Read every value below as a machine-learned estimate of what the stated method would give, not as a calculation or measurement. Some random noise has been added.

The ML-HSE06 prediction for the pair binding energy (energy of the isolated neutral defects minus that of the neutral pair) of substitutional Ag on the In site and a single Li interstitial side by side in InGaAs2 is about 0.8 eV.
Question: For the nearest-neighbour pair of an interstitial Ni atom and a single Fe atom replacing Zn in ZnTe (F-43m) (remark: all defects neutral), what is the binding energy in ML-HSE06? Answer: 1.2 eV.
The ML-HSE06 result for the binding energy (neutral pair relative to its separate neutral parts, positive if bound) of a complex of the Al_i defect and a single Ti interstitial at nearest-neighbour separation in litharge-type SnO is -0.09 eV.
ML-HSE06 | the 1NN complex of an extra B atom between lattice sites with a single Si atom replacing N in bulk hexagonal BN | association energy (energy released on pairing, with all species neutral) | 4.40 eV
When the nearest-neighbour configuration of Si on the O sublattice and one Cd atom in place of a host Zn atom in wurtzite ZnO is treated with ML-HSE06, the neutral complex binding energy is 0.13 eV.
